A fitted model's guesses for known or invented materials (not simulated directly)

Q: What does ML-DFT-HSE06 give for SrAgPbO3 in Cm?
A: The predicted E_gap is 1.43 eV.

Q: What does ML-r²SCAN with HSE06's shift give for amorphous Si₂₂Al₁₉.₅O₂₉.₃N₂₉.₃ (remark: a learned potential made the glass; this method failed a lab check)?
A: The predicted Tauc gap is 5.03 eV.